Estimates for ideal, clean interfaces

formula & functional & interface separation energy [J/m²] \\
\hline
film of P6/mmm SrPd₅(101̄0) on Pm3̄m SrHg(100) & ML-r²SCAN+rVV10 & 3 \\
film of Pm3̄m PrMg(110) on I4/mmm HfH₂(112) & ML-r²SCAN+rVV10 & 2 \\